Approximate values from a learned model for known or invented materials (not first-principles results):

formula	symmetry	system	functional	remark	result
monoclinic tungsten trioxide-type WO3(010)/NiAl(110) interface	-	-	ML-r²SCAN+rVV10	this method failed a lab check	ideal work of separation 0.9 J/m²
KBaAuTe	P4/nmm	(100) surface	ML-r²SCAN	-	E_vac − E_VBM 4.3 eV
ErF48N8O16Ta7	Immm, #71	-	ML-optB86b-vdW	-	formation energy per atom -2.3 eV/atom
amorphous silicon-antimony-tellurium-selenium (13 at.% Si, 35 at.% Sb, 13 at.% Te and 39 at.% Se)	-	-	an ML model of a learned potential	-	density ρ 4.7 g/cm3
CTi2Zr	Cm, #8	interchange of one C atom and one Zr atom, charge: 0	ML-r²SCAN	-	swap energy ΔE_swap for two nearby atoms 7.6 eV
ordered ZnTe0.5Se0.5	I-42d, #122	cerium substituting for zinc	ML-HSE06	further charges may be stable	donor level (0/+1) above E_v 2.2 eV
Bi2Hf3Lu4O15	P1, #1	-	ML-HSE06	-	electronic contribution to the dielectric constant 4.4
Ta2N(10-10)/InGaSb2(100) [zincblende (110)] interface	-	-	ML-r²SCAN+rVV10 with HSE06 band edges	this method failed a lab check	electron injection barrier 0.0 eV
SrO2(001) on Bi12GeO20(110)	-	-	ML-r²SCAN+rVV10 with HSE06 band edges	-	valence-band edge of the film above that of the substrate 0.1 eV
N4Os3Sc	Pm-3m, #221	-	ML-r²SCAN	-	ħω_p 6.8 eV
amorphous SiO2/HfO2 with an oxide layer of Po	-	-	ML-r²SCAN	a learned potential made the glass; this method failed a lab check; the HfO2 is largely crystalline	V_t shift -0.84 V
Os(10-10)/monolayer ZrSe2	-	-	ML-r²SCAN+rVV10 with HSE06 band edges	this method failed a lab check	electron injection barrier 0.4 eV
Ba3P2Sb4	Cm, #8	-	ML-DD-r²SCANH with spin-orbit coupling	-	estimated E_gap 0.7 eV
a-SiO2/(P,Ti)O_x/a-HfO2 (P:Ti = 50:50 in the interlayer)	-	-	ML-r²SCAN	a learned potential made the glass; this method failed a lab check; the HfO2 is largely crystalline	V_t shift -0.31 V
Ag5CrF8	P21/c, #14	chlorine substituting for silver, growth conditions giving the lowest defect formation energy	ML-r²SCAN with HSE06 band edges	further charges may be stable	defect formation energy with E_F halfway between the VBM and CBM 1.4 eV
Zr-terminated orthorhombic perovskite-type SrZrO3(010)/In(101) interface	-	-	ML-r²SCAN+rVV10 with HSE06 band edges	-	electron injection barrier 1.6 eV
NaBr(100) on Cu2CdSiTe4(001)	-	-	ML-r²SCAN+rVV10 with HSE06 band edges	-	valence-band edge of the film above that of the substrate -2.7 eV
AlIO3	P21/c, #14	-	ML-r²SCAN	-	formation energy per atom -1.7 eV/atom
Li2Er12Bi4Te11Rh2	I-4m2	(001) surface	ML-r²SCAN	-	WF 3.7 eV
In0.3125Ga0.6875Sb/Al0.25Ga0.75Sb on GaSb(001)	-	-	ML-HSE06 + spin-orbit coupling	this method failed a lab check	valence-band edge of the first layer above that of the second layer 0.2 eV
(114) Cu4La3Sb4 surface	Immm, #71	-	ML-RPBE	-	ΔE_H (RPBE) -0.4 eV
As4Ba2Na3NbSe12	Imma, #74	-	ML-HSE06	-	estimated E_gap 1.1 eV
(100) LiTa surface	Fd-3m, #227	-	ML-r²SCAN	-	surface formation energy 1.2 J/m²
bcc Ta	-	dilute Cr impurity	ML-r²SCAN	-	solution enthalpy referenced to the pure solute element 0.5 eV
amorphous Ti68Al19Nb13 oxide	-	-	ML-r²SCAN+rVV10	a learned potential made the glass	density ρ 3.9 g/cm3
AlGaN (Al fraction 0.3125)/Mg0.125Cd0.125Zn0.75O on AlN(0001)	-	-	ML-HSE06 + spin-orbit coupling	this method failed a lab check	conduction-band edge of the second layer above that of the first layer -1.0 eV
Cr3O4	P41, #76	-	ML-r²SCAN+U	-	modulus of rigidity 82 GPa
SrSnO3/SrHf0.25Sn0.75O3 on KSbO3(001)	-	-	an ML model of a dielectric-dependent hybrid + spin-orbit coupling	this method failed a lab check	valence-band edge of the first layer above that of the second layer 0.0 eV
SiGe (Ge fraction 0.75)/SiGe (Ge fraction 0.125) on GaAs(001)	-	-	ML-HSE06 + spin-orbit coupling	this method failed a lab check	valence-band edge of the first layer above that of the second layer 0.3 eV
VS2/monolayer ZrS3	-	-	ML-r²SCAN+rVV10	-	unrelaxed W_sep 0.3 J/m²
X1-O5SiTb2	-	-	ML-GGA-PBEsol	-	electronic contribution to the dielectric constant 3.9
amorphous silicon-phosphorus-sulfur (32 at.% Si, 20 at.% P and 48 at.% S)	-	-	ML-r²SCAN+rVV10	a learned potential made the glass	tensile modulus 18 GPa